Estimates, from a fitted model

For each compound: ML-estimated static dielectric constant ε_s; ML-estimated formation enthalpy [eV/atom]; ML-estimated atomic volume Ω [Å³]; ML-estimated thermal conductivity [W/(m K)]
AuCl4CsO12 (P-1), 5.1, -0.29, 16.55, 1.3
Ba2Mg0.95Zn0.05MoO6, 20.2, -2.89, 13.19, 3.8
Nd4Ni5Sb2O14, 15.6, -2.32, 12.60, 2.3
terbium manganese magnesium sulfide (Tb2MnMgS6), 17.9, -1.78, 20.4, 1.2
CaLa2O6Sn, 19.8, -3.21, 14.29, 2.9
iron nickel bismuth oxide (Fe0.98Ni0.02BiO3), 41.3, -1.47, 12.92, 3.4
SrGeS3, 9.9, -1.31, 24.5, 1.2
EuSe3, 13.0, -1.23, 25.4, 2.5
Ba6P4H14O23, 8.4, -2.24, 12.01, 1.3
beryllium magnesium oxide (Be0.7Mg0.3O), 8.4, -3.12, 7.89, 32
beryllium magnesium oxide (Be0.4Mg0.6O), 9.2, -3.11, 8.58, 20
CaTi(BO3)2, 13.6, -3.06, 10.36, 8.0
lanthanum molybdenum sulfide (La6MoS12), 21.4, -2.10, 24.0, 1.2
Mn3C2Br2, 11.4, -0.38, 16.50, 5.1
AlPrTe3 (Pnma), 17.8, -1.18, 31.2, 0.78
OBr2, 5.7, -0.01, 25.0, 1.7